Machine-learning estimates for known or invented materials (not simulated directly).

compound	symmetry	case	method	remark	result
rhombohedral ordered GaAs0.5P0.5	R3m, No. 160	pair of As_Ga and Ga_As antisite defects, charge: 0	ML-r2SCAN+rVV10	-	swap energy ΔE_swap for two nearby atoms 2.79 eV
AlGaAs (Al fraction 0.375)–Al0.1875Ga0.8125As0.625P0.375 heterointerface, strained to GaAs (001)	-	-	ML-HSE06+SOC	this method failed a lab check	conduction-band edge of Al0.1875Ga0.8125As0.625P0.375 above that of Al0.375Ga0.625As -0.02 eV
bilayer La2Br5	-	-	ML-r2SCAN+rVV10	this method failed a lab check	energy per unit area required to separate the layers 0.232 J m⁻²
rhombohedral SiO2	R-3c, No. 167	Va_O	ML-r2SCAN with HSE06 band edges	further charges may be stable	acceptor ionization energy (0/−) 7.24 eV
NaMgPO4	Pnma	-	ML-DFT (r2SCAN)	without LO-TO splitting	highest phonon wavenumber at q = 0 (without LO–TO splitting) 1134 1/cm
RbCuAs3O9	P212121	-	ML-hybrid DFT (HSE06)	-	estimated electronic band gap 4.09 eV
tetragonal C32H26O2	I4/mcm, No. 140	temperature: 300	ML-DFT (r2SCAN)	-	isotopically pure average lattice thermal conductivity at 300 K (r2SCAN, BTE) 2.03 W/(m K)
orthorhombic La2Zn5Ge	Cmcm, No. 63	-	ML-DFT (r2SCAN)	-	bulk elastic modulus 74 GPa
Ga(010)/Y2Si2O7(110) (thortveitite structure) interface	-	-	ML-r2SCAN+rVV10 with HSE06 band edges	-	n-SBH 2.38 eV
amorphous W55S26Te19	-	-	ML-r2SCAN+rVV10	a learned potential made the glass	density (d) 11.50 g/cm³
amorphous Mn66B11Nb9Ta14	-	-	ML-DFT (r2SCAN)	a learned potential made the glass	per-atom formation energy 0.13 eV atom⁻¹
Hg0.125Mg0.875S0.9375Te0.0625/In0.8125Al0.1875P0.6875Sb0.3125 on GaAs(110)	-	-	ML-HSE06+SOC	this method failed a lab check	valence-band edge of Hg0.125Mg0.875S0.9375Te0.0625 above that of In0.8125Al0.1875P0.6875Sb0.3125 -1.97 eV
ZnCdSe (Zn fraction 0.1875)–ZnSeTe (Te fraction 0.1875) heterointerface, strained to GaP (110)	-	-	ML-HSE06+SOC	this method failed a lab check	conduction-band edge of ZnSe0.8125Te0.1875 above that of Zn0.1875Cd0.8125Se 0.84 eV
SrHfO3	Pnma	La on Sr's site	ML-r2SCAN with HSE06 band edges	further charges may be stable	(+/0) donor level above the valence band 5.66 eV
a-TmSe1.09N0.27 on top of SiGe	-	-	ML-r2SCAN with hybrid band edges	a learned potential made the glass; this method failed a lab check; 4f levels left out	ΔE_c (Tm1Se1.09N0.27 minus SiGe) 1.32 eV
orthorhombic V5OC4	Immm, No. 71	neutral Va_V, under vanadium-rich conditions	ML-DFT (r2SCAN)	-	E_f 2.50 eV
cubic MgScAgAu	F-43m, No. 216	-	ML-DFT (r2SCAN)	-	bulk elastic modulus 94 GPa
cubic ZnIr2Se4	Fd-3m, No. 227	-	ML-DFT (r2SCAN)	-	bulk elastic modulus 105 GPa
orthorhombic Ta6Al5Mn	Immm, No. 71	-	ML-DFT (r2SCAN)	-	bulk elastic modulus 167 GPa
Ir(111)–monolayer ZrS3 interface	-	-	ML-r2SCAN+rVV10 with HSE06 band edges	this method failed a lab check	n-SBH 0.26 eV
Fm-3m Ag(100) on P-3m1 Rb2PtC2(10-10)	-	-	ML-r2SCAN+rVV10 with HSE06 band edges	this method failed a lab check	n-SBH 1.33 eV
Ni2PtB	Cmcm	-	ML-DFT (r2SCAN)	-	bulk elastic modulus 245 GPa
cubic (H3S)2RbAlF6	Pa-3, No. 205	calculated at 300 K	ML-DFT (r2SCAN)	-	isotopically pure lattice thermal conductivity 1.03 W/(m K)
MgHfN2	I41/amd	(110) surface, from the bulk band edges	ML-hybrid DFT (HSE06)	-	valence band maximum below the vacuum level 4.80 eV